# Properties predicted by machine learning

NbNi3 on Si(001), with segregated Ge was studied in ML-r2SCAN with HSE06 band edges (remark: this method failed a lab check), where its Schottky barrier to the conduction band equals 0.51 eV.